Estimated by a model fitted to DFT

ilmenite-type CaSnO3 (01-12)/ZnAl2O4 (100) interface | ML-r2SCAN+rVV10 | work of separation: 2.69 J/m²
Fm-3m PaN(100) on R-3m PdCoO2(01-15) | ML-r2SCAN+rVV10 | work of separation: 4.1 J/m²
CaF2 (110)/NdGaO3 (001) interface | ML-r2SCAN+rVV10 | work of separation: 1.26 J/m²
RuSb2 (010)/SiC (100) (F-43m) interface | ML-r2SCAN+rVV10 | work of separation: 2.86 J/m²